Machine-learning estimates, not calculations

ML-r2SCAN+rVV10 run on cubic AgCl(110)/hexagonal BeO(0001)A junction finished: ideal work of separation (W_sep) = 0.78 J/m2
ML-r2SCAN+rVV10 run on hexagonal MoC(112̄0)/bcc K(111) junction finished: ideal work of separation (W_sep) = 1.12 J/m2